Estimated by a model fitted to DFT

Task: estimate the estimated r2SCAN+rVV10 result for PdCoO2(01-15) with a FeNi(101) overlayer.
Answer: work of separation 3.18 J/m²